Estimated by a model fitted to DFT

Compound, Theory, Remark, Interfacial work of separation [J/m²]
Pnma SrCaSi(100) on P-3m1 SrMg2Sb2(10-11), estimated r²SCAN+rVV10, -, 0.98
Fm-3m HoAs(100) on Pm-3m YbPd(111), estimated r²SCAN+rVV10, -, 1.83
NdS(100) [Fm-3m]/BaCu2O2(001) [I4_1/amd] stack, estimated r²SCAN+rVV10, this method failed a lab check: work of separation, 1.72
Hf(0001) coating on La2SiO5(100), estimated r²SCAN+rVV10, this method failed a lab check: a work of adhesion's change between two substrates, 1.56